Task: estimate the ML-r2SCAN result for Ti$_4$MnInGa$_2$ (Pmmm, no. 47).
Answer: plasma frequency 2.73 eV

Task: estimate the ML-r2SCAN result for amorphous W48Ni23P15Ta14 (remark: a learned potential made the glass; the modulus is about 15% above a fully relaxed glass's).
Answer: tensile modulus 203 GPa

Q: What does ML-r2SCAN+rVV10 give for a film of PbS(100) on Ca$_2$GeO$_4$(100) (remark: this method failed a lab check)?
A: The work of separation is 0.74 J/m2.

Task: estimate the ML-r2SCAN+rVV10 with HSE06 band edges result for the ZrNi$_3$(0001)/RbNdSe$_2$(0001) interface (remark: this method failed a lab check; 4f levels left out).
Answer: n-type SBH 2.49 eV

Q: What does ML-r2SCAN+rVV10 with HSE06 band edges give for SiO$_2$(101) (I$\bar{4}$2d)/CsNdSe$_2$(0001) (R$\bar{3}$m) (remark: 4f levels left out)?
A: The hole barrier from SiO$_2$ into CsNdSe$_2$ is -5.73 eV.

Q: What does ML-r2SCAN give for PrSiO$_2$N (C2/c, no. 15)?
A: The G-modulus is 66 GPa.

Q: What does ML-r2SCAN with hybrid band edges give for the a-Sc$_{0.8}$Ho$_{0.2}$O$_{1.09}$N$_{0.27}$/Ge$_7$Sn insulator-semiconductor interface (remark: a learned potential made the glass; this method failed a lab check; 4f levels left out)?
A: The conduction band discontinuity (Sc$_{0.8}$Ho$_{0.2}$O$_{1.09}$N$_{0.27}$ relative to Ge$_7$Sn) is 2.64 eV.

Task: estimate the ML-r2SCAN result for YCuHfSe$_4$ (Imma, no. 74).
Answer: m$_h$ 0.55 m_0

Task: estimate the ML-r2SCAN+rVV10 result for dicesium zinc tetrachloride (Cs$_2$ZnCl$_4$) (I$\bar{4}$3d, no. 220).
Answer: m$_h$ 3.3 m_0

Q: What does ML-HSE06 + SOC give for the Al$_x$Ga$_{1-x}$N (x = 0.8125)–In$_x$Al$_{1-x}$N (x = 0.25) heterointerface, pseudomorphic on GaN(10$\bar{1}$0) (remark: this method failed a lab check)?
A: The hole barrier from Al$_{0.8125}$Ga$_{0.1875}$N into In$_{0.25}$Al$_{0.75}$N is -0.25 eV.

Q: What does ML-r2SCAN+rVV10 give for a TaC(100) contact to single-layer SnSe$_2$?
A: The unrelaxed W$_{sep}$ is 1.24 J/m2.

Q: What does ML-HSE06 + SOC give for the In$_{0.375}$Ga$_{0.625}$As$_{0.8125}$Sb$_{0.1875}$–In$_{0.3125}$Al$_{0.6875}$As$_{0.875}$Sb$_{0.125}$ heterointerface, pseudomorphic on GaAs$_{0.5}$Sb$_{0.5}$(001) (remark: this method failed a lab check)?
A: The hole barrier from In$_{0.375}$Ga$_{0.625}$As$_{0.8125}$Sb$_{0.1875}$ into In$_{0.3125}$Al$_{0.6875}$As$_{0.875}$Sb$_{0.125}$ is 0.38 eV.